compound & symmetry & theory & free-carrier plasma frequency [eV] \\
\hline
Y$_{2}$Lu$_{2}$Sn$_{2}$C & I4/mmm & ML-r2SCAN & 1.2 \\
Pu$_{5}$Si$_{3}$ & I4/mcm & ML-r2SCAN & 1.5 \\